{"formula": "monolayer MoS₂/a-Si₀.₆Hf₀.₄O₂ interface", "xc": "ML-r²SCAN with hybrid band edges", "remark": "a learned potential made the glass; this method failed a lab check", "electron barrier [eV]": 2.7}
{"formula": "GaN/a-Si₀.₈Hf₀.₂O₁.₇₁N₀.₁₉ interface", "xc": "ML-r²SCAN with hybrid band edges", "remark": "a learned potential made the glass; this method failed a lab check", "electron barrier [eV]": 3.4}